According to ML-HSE06, K2LiGaF6 [Fm-3m] has an electronic permittivity of 2.05.
At the ML-r2SCAN level, a neutral As vacancy defect (VAs) in Ba3Sc2Mn2As2O5 [I4/mmm] (As-rich chemical potentials) shows a formation energy of 3.87 eV.
At the ML-r²SCAN+rVV10 level, a-As0.3Sb0.36Te0.15Se0.19 (remark: a learned potential made the glass) shows a density of 5.52 g/cm³.
According to ML-r2SCAN, amorphous SiO2/HfO2 with an oxide layer of 75% Ho and 25% U (remark: a learned potential made the glass; this method failed a lab check; the HfO2 is largely crystalline) has a threshold shift of -0.231 V.
According to ML-r2SCAN, amorphous Fe57Hf31Si12 oxide (remark: a learned potential made the glass) has a static dielectric constant of 14.5.
At the ML-HSE06 + SOC level, the interface of Ge0.75Si0.25 with GaSb0.1875As0.8125, pseudomorphic on GaP(001) (remark: this method failed a lab check) shows an electron barrier from the first layer into the second of 0.12 eV.
According to ML-r2SCAN, AgScP2Se6 [P-31c] has a predicted band gap of 1.86 eV.
According to ML-r²SCAN+U, CaNi3O7 [R-3] (remark: without LO-TO splitting) has a highest zone-center phonon frequency of 703 cm⁻¹.
At the ML-r²SCAN, quasi-harmonic to first order level, Rh2VGe [Pmmn] shows a mean linear thermal expansion at 300 K by r2SCAN of 9.8 10⁻⁶/K.
At the ML-r²SCAN with HSE06's shift level, amorphous Zr52Sr32Y16 oxide (remark: a learned potential made the glass; this method failed a lab check) shows a predicted Tauc gap of 5.26 eV.
According to ML-r²SCAN+rVV10 with HSE06 band edges, NiAl(110) on MgTiO3(10−14) (ilmenite structure) has an electron barrier of 1.00 eV.
At the ML-r²SCAN+rVV10 level, AlHSe [Cm] shows a hole mass of 1.34 m_e.
At the ML-HSE06 level, a-SiScOxNy (Si:Sc = 91:9, O:N = 90:10) (remark: a learned potential made the glass) shows a predicted gap with tail states of 4.97 eV.
At the ML-r²SCAN with HSE06 band edges level, the H interstitial (H_i) in gallium phosphide (GaP) [F-43m] (optimal growth conditions for forming the defect) (remark: further charges may be stable) shows a formation energy with Fermi level in mid gap of 2.34 eV.
According to ML-r2SCAN, HfZrTi2Ge4 [Cmcm] has a formation energy of -0.71 eV per atom.
At the ML-r²SCAN+rVV10 with HSE06 band edges level, the Ni (111)/orthorhombic perovskite-type LaInO3 (001) interface shows an electron barrier of 1.58 eV.
At the ML-HSE06 level, AgMgNpS3 [Cmcm] shows a predicted band gap of 1.69 eV.
At the ML-HSE06 level, the (100) surface of Gd2MoO6 [P222] (from the bulk band edges) shows an ionization potential of 7.42 eV.
According to ML-evGW0, Cd3MnTe4 [Pmc2_1] has a predicted band gap of 2.26 eV.
According to ML-r2SCAN, Th2RhP2 [C2/m] has a bulk modulus of 130 GPa.
According to ML-r2SCAN, the (10-17) surface of YScN2 [R-3m] (from the bulk band edges) has an ionization potential of 2.96 eV.
At the ML-r²SCAN with HSE06 band edges level, PdCoO2 on InAlP2(001) (remark: this method failed a lab check) shows an electron barrier of 1.22 eV.
At the ML-r2SCAN level, the (001) surface of Sr3Pd8Ge7Si [Amm2] shows an adsorption energy of O by r2SCAN of -0.97 eV.
At the ML-r2SCAN level, Zr3Ni8Sn [P3m1] shows a plasma frequency of 2.02 eV.
At the ML-r²SCAN with hybrid band edges level, an amorphous Si0.8Al0.2O1.9/Ge gate stack (remark: a learned potential made the glass; this method failed a lab check) shows an electron barrier of 4.38 eV.
At the ML-HSE06 + SOC level, the interface of Ge0.03125Si0.96875 with Si0.21875Ge0.75Sn0.03125, pseudomorphic on Si0.125Ge0.875(001) (remark: this method failed a lab check) shows a hole barrier from the first layer into the second of -0.41 eV.
According to ML-r2SCAN, Ca4In12Ga5Co3 [Pmm2] has a predicted band gap of 0.00 eV.
According to ML-r²SCAN+rVV10, monolayer PdSe2 on AuAl2(111) has a unrelaxed work of separation of 2.08 J/m².
According to ML-r²SCAN+rVV10, KZnF3 (110)/Bi2Sn2O7 (110) (remark: this method failed a lab check) has a work of separation of 0.81 J/m².
At the ML-r²SCAN+rVV10 level, FrCuNpSe3 [Cmcm] shows a formation energy of -1.38 eV per atom.
At the ML-r2SCAN level, SmAuOTe [P4/nmm] (remark: 4f levels left out) shows a predicted band gap of 1.12 eV.
At the ML-r²SCAN+rVV10 level, Ca6As2PN [P2_1/c] shows a shear modulus of 30.1 GPa.